Approximate values from a learned model.

Ir2Co8Fe [C2/m]
functional: ML-DFT (r2SCAN)
plasma energy ħω_p: 4.78 eV

InMn4Nb [F-43m]
functional: ML-DFT (r2SCAN)
plasma energy ħω_p: 2.13 eV

Pd5Cu2Ag [I4/mmm]
functional: ML-DFT (r2SCAN)
plasma energy ħω_p: 5.47 eV

Hf6Ti2Te17Pt2S6 [P4/mmm]
functional: ML-r²SCAN+rVV10
plasma energy ħω_p: 2.20 eV

Sr2PtCuGa4 [Amm2]
functional: ML-DFT (r2SCAN)
plasma energy ħω_p: 4.43 eV

GaCo2B2 [I4/mmm]
functional: ML-DFT (r2SCAN)
plasma energy ħω_p: 4.35 eV

Ga3Cu2Hf [P6_3/mmc]
functional: ML-DFT (r2SCAN)
plasma energy ħω_p: 4.50 eV

Ta6C3N [R-3]
functional: ML-DFT (r2SCAN)
plasma energy ħω_p: 3.37 eV

Ba2CaSn2 [C2/m]
functional: ML-DFT (r2SCAN)
plasma energy ħω_p: 0.46 eV

Au3Ge2Ga2 [C2/m]
functional: ML-DFT (r2SCAN)
plasma energy ħω_p: 5.59 eV

CuPd3 [I4/mmm]
functional: ML-DFT (r2SCAN)
plasma energy ħω_p: 5.32 eV

NiCo8Y3 [R-3m]
functional: ML-DFT (r2SCAN)
plasma energy ħω_p: 3.09 eV

Ga3V4Pu2N3 [C2/c]
functional: ML-DFT (r2SCAN)
plasma energy ħω_p: 1.24 eV

ZnCu6Sr2B [R-3m]
functional: ML-DFT (r2SCAN)
plasma energy ħω_p: 3.83 eV

ScPd4Y2Ge3 [P-4m2]
functional: ML-DFT (r2SCAN)
plasma energy ħω_p: 3.40 eV

Zr6Mn2Sc [P4/mmm]
functional: ML-DFT (r2SCAN)
plasma energy ħω_p: 2.99 eV

Y2NiAs [Amm2]
functional: ML-DFT (r2SCAN)
plasma energy ħω_p: 2.80 eV

La2MgNiSb [P21/m]
functional: ML-r²SCAN+rVV10
plasma energy ħω_p: 2.14 eV

Co4HoTb [F-43m]
functional: ML-DFT (r2SCAN)
plasma energy ħω_p: 3.10 eV

Sn2V4CN [P-3m1]
functional: ML-DFT (r2SCAN)
plasma energy ħω_p: 3.71 eV

InPt2PdSc2 [Ibam]
functional: ML-DFT (r2SCAN)
plasma energy ħω_p: 3.52 eV

Sn2PdZr5 [I4/mcm]
functional: ML-DFT (r2SCAN)
plasma energy ħω_p: 2.36 eV

Ta4NiPt [P4/mcc]
functional: ML-DFT (r2SCAN)
plasma energy ħω_p: 3.09 eV

ZnRhAuCr [F-43m]
functional: ML-DFT (r2SCAN)
plasma energy ħω_p: 3.54 eV